Surrogate-model predictions

Within ML-estimated r2SCAN+rVV10, the HfRu(110) [Pm-3m]/Pt(100) [Fm-3m] interface is found to have a work of separation per unit area of 5.38 J m⁻².
Within ML-estimated r2SCAN+rVV10, the RuO2(110) [P4_2/mnm]/MgRh2O4(100) [Fd-3m] interface (remark: this method failed a lab check: work of separation) is found to have a work of separation per unit area of 3.23 J m⁻².
Pnma GeSe(100) on R-3m Bi4Te3(10-14) was studied in ML-estimated r2SCAN+rVV10, where its work of separation per unit area equals 0.36 J m⁻².
the BiNbO4(010) [Pnna]/BaSb2O6(10-11) [P-31m] interface was studied in ML-estimated r2SCAN+rVV10, where its work of separation per unit area equals 0.33 J m⁻².